# Properties predicted by machine learning for known or invented materials (not simulated directly)

CuGa2 on c-BN(001) / ML-r²SCAN with HSE06 band edges (remark: this method failed a lab check) / Φ_Bn 3.1 eV
Pt3Te4 on H-terminated diamond(110) / ML-r²SCAN with HSE06 band edges (remark: this method failed a lab check) / Φ_Bn 4.9 eV
ZrGa2 on an AlGaN2(10-10) substrate / ML-r²SCAN with HSE06 band edges (remark: this method failed a lab check) / Φ_Bn 1.5 eV
Nb5Sb4 on AlGaAs2(001) / ML-r²SCAN with HSE06 band edges (remark: this method failed a lab check) / Φ_Bn 1.0 eV
Sc3In on a BAs(001) substrate / ML-r²SCAN with HSE06 band edges (remark: this method failed a lab check) / Φ_Bn 0.9 eV
HfSi2 on a ZnO(000-1) substrate / ML-r²SCAN with HSE06 band edges (remark: this method failed a lab check) / Φ_Bn 0.2 eV
GdSi2 on AlGaN2(000-1) / ML-r²SCAN with HSE06 band edges (remark: this method failed a lab check; 4f levels left out) / Φ_Bn 1.8 eV
NbCrN on an AlN(0001) substrate / ML-r²SCAN with HSE06 band edges (remark: this method failed a lab check) / Φ_Bn 3.0 eV
NbN on AlN(0001) / ML-r²SCAN with HSE06 band edges (remark: this method failed a lab check) / Φ_Bn 3.2 eV
ScAu on a ZnS(001) substrate / ML-r²SCAN with HSE06 band edges (remark: this method failed a lab check) / Φ_Bn 0.8 eV
NbRh on O-terminated diamond(110) / ML-r²SCAN with HSE06 band edges (remark: this method failed a lab check) / Φ_Bn 3.3 eV
VRh on InAlAs2(001) / ML-r²SCAN with HSE06 band edges (remark: this method failed a lab check) / Φ_Bn 0.6 eV
YSb on a c-BN(110) substrate / ML-r²SCAN with HSE06 band edges (remark: this method failed a lab check) / Φ_Bn 2.5 eV
Ti2Pd3 on an InAs(001) substrate / ML-r²SCAN with HSE06 band edges (remark: this method failed a lab check) / Φ_Bn -0.4 eV
Sc2Pt on an AlSb(110) substrate / ML-r²SCAN with HSE06 band edges (remark: this method failed a lab check) / Φ_Bn 0.7 eV
Nb2AlC on a β-Ga2O3(001) substrate / ML-r²SCAN with HSE06 band edges (remark: this method failed a lab check) / Φ_Bn 0.0 eV
TaS2 on an AlGaN2(10-10) substrate / ML-r²SCAN with HSE06 band edges (remark: this method failed a lab check) / Φ_Bn 1.9 eV
ErAu2 on a CdTe(001) substrate / ML-r²SCAN with HSE06 band edges (remark: this method failed a lab check; 4f levels left out) / Φ_Bn 0.1 eV
Hf2Cu on a diamond(001) substrate / ML-r²SCAN with HSE06 band edges (remark: this method failed a lab check) / Φ_Bn 4.0 eV
YNi3 on a Si(001) substrate / ML-r²SCAN with HSE06 band edges (remark: this method failed a lab check) / Φ_Bn 0.3 eV
ScNi on an InAlP2(001) substrate / ML-r²SCAN with HSE06 band edges (remark: this method failed a lab check) / Φ_Bn 0.8 eV
Y2In on an AlSb(110) substrate / ML-r²SCAN with HSE06 band edges (remark: this method failed a lab check) / Φ_Bn 0.7 eV
Ti2AlN on an AlN(0001) substrate / ML-r²SCAN with HSE06 band edges (remark: this method failed a lab check) / Φ_Bn 3.2 eV
LaCu2 on an In2AsP(001) substrate / ML-r²SCAN with HSE06 band edges (remark: this method failed a lab check) / Φ_Bn -0.4 eV